Approximate values from a learned model for real and hypothetical materials (not first-principles results).

At the ML-r2SCAN shifted to the HSE06 gap level, NaLi3O2 (P4/nmm) shows a birefringence at long wavelengths of 0.0133.
According to ML-r2SCAN+U, Ca2CoTeRu2O9 (Pmmn) has a distance to the next conduction band of its spin of 0.01 eV.
According to ML-r²SCAN, ScZr5Al6 (Immm) has an interband ε2 (1.5 eV) of 19.0.
At the ML-r2SCAN+rVV10 level, P4/mmm CuAu(101) on Pbam Ru5Si3(010), fit 2 shows a contact potential of 0.32 eV.
At the ML-r²SCAN level, Ca6Pd5 (I4/mmm) shows a reflectance (550 nm) of 64.9 %.
At the ML-r2SCAN with HSE06 band edges level, a Ba substitutional on Zn (Ba_Zn) in Zn3WN4 (Pmn21) (remark: further charges may be stable) shows a transition level below conduction band (+1/0) of 3.50 eV.
At the ML-r2SCAN+U level, PbFeCoF6 (P-31c) shows a distance to the next conduction band of its spin of 0.01 eV.
According to ML-HSE, Ni2FeO2(BO3) (Pbam) has a refractive index of 2.10.
According to ML-r2SCAN+rVV10, C2/m HgCdO2(11-1) on P-4m2 InGaAs2(100) [zincblende (110)] has an interface dipole of -0.40 eV.
According to ML-r²SCAN, Sc4In2Co4CuAu (P-1) has a Poisson ratio of 0.307.
According to ML-r2SCAN+rVV10, Li2SiAs2 (Ibam) has an electron mass (along c) of 0.34 m_e.
According to ML-r2SCAN+rVV10, RhPd8 (Im-3m) has a Young's modulus of 185 GPa.
According to ML-r2SCAN+rVV10 and r2SCAN, Zn8B12O25 (P-43m) has a largest shear d of 0.81 pC/N.
According to ML-r²SCAN, RbCoS2 (P63/mmc) has a vibrational free energy (1000 K) of -334 meV/atom.
At the ML-r2SCAN+U shifted to the HSE06 gap level, Ag2CrO2(CO4) (C2/m) shows a predicted onset above band gap of 0.082 eV.
According to ML-r²SCAN, K7RbCa4O8 (R3) has a distance to the next valence band of 0.003 eV.
According to ML-r²SCAN, Be2SnGeP4 (P21) has a vibrational free energy (200 K) of 47.9 meV/atom.
According to ML-r2SCAN+U, BiMnYbO6 (P42nm) has a magnetisation of 0.156 T.
At the ML-r2SCAN+rVV10 shifted to the HSE06 gap level, Cs3TaSe3S (R3m) shows a predicted onset above band gap of 0.045 eV.
At the ML-r²SCAN level, Pd3Cu4Mg (P4/mmm) shows a states at Fermi level with spin-orbit coupling of 0.260 per eV per atom.
According to ML-r2SCAN+rVV10, a TiO2(101) [I41/amd]/La2Si2O7(001) stack has an interface dipole of 0.82 eV.
At the ML-r²SCAN level, Ca2MgRh4Sn3 (P-4m2) shows a states at the Fermi level of 0.423 per eV per atom.
At the ML-r2SCAN+U shifted to the HSE06 gap level, VCl2F2 (P2/c) shows a Abbe number of 9.3.
At the ML-r²SCAN level, Y2SiO4(CO3) (P-1) (absolute temperature 300 K) shows a frequency below which heat is carried (50%) of 72.6 cm-1.
According to ML-r²SCAN, YMg3Al5Os (C2/c) has a reflectance (dip in reflectance) of 55.0 %.
At the ML-r²SCAN level, MgRhF6 (R-3) shows a highest longitudinal phonon frequency at gamma of 679 cm-1.
At the ML-r²SCAN level, G-phase Ti6Ni16Ge7 shows an interband ε2 (1 eV) of 42.2.
At the ML-r²SCAN level, Ba2Zn3Se5 (I4/mmm) shows a density of 5.46 g/cm³.
At the ML-r²SCAN level, Zr4Hg4C3 (P-3m1) shows a resistivity times mean free path along worst axis of 61 ×10⁻¹⁶ Ω m².
According to ML-r2SCAN+rVV10, FeOI (P4/nmm) (absolute temperature 300 K) has a four phonon percent of heat carrying phonons scattering of 10.7.
At the ML-r²SCAN level, Sc4TaN5 (Immm) shows an interband ε2 (1.5 eV) of 6.7.
At the ML-r²SCAN level, YHf3ZrRh2 (P-4m2) shows an elastic constant (C66) of 42.8 GPa.